Task: estimate the ML-RPBE result for the (111) facet of Mo3Rh [Pm-3n].
Answer: carbon adsorption energy calculated with the RPBE functional 1.1 eV

Task: estimate the ML-r2SCAN result for LaMgNi2P2 [P2_1].
Answer: formation energy per atom -1.0 eV/atom

Task: estimate the ML-r2SCAN+rVV10 result for I4/mcm Co2B(101) on Fm-3m Cs2SnCl6(100) (remark: this method failed a lab check).
Answer: work of separation 0.4 J/m²

Task: estimate the ML-r2SCAN with HSE06's shift result for glassy La0.3Al0.29Nb0.27Bi0.14O1.77 (remark: a learned potential made the glass; this method failed a lab check).
Answer: predicted Tauc gap energy E_T 4.2 eV